Approximate values from a learned model for known or invented materials (not calculations)

Calculations on amorphous In21S51Te28 with ML-r²SCAN+rVV10 (remark: a learned potential made the glass) yield a formation energy relative to the pure elements of -0.3 eV/atom.